Li$_{4}$O$_{2}$Cl$_{2}$ (P6$_{3}$/mmc) by ML-rev-vdW-DF2 → predicted E$_{gap}$ 2.73 eV
HfMgPt2Sn (I-4m2) by ML-r2SCAN → predicted E$_{gap}$ 0.00 eV
BaAl2ThS6 (C2/c) by ML-r²SCAN+rVV10 → predicted E$_{gap}$ 2.80 eV
Y$_{4}$Sr$_{3}$O$_{9}$ (R3) by ML-r²SCAN+rVV10 → predicted E$_{gap}$ 4.12 eV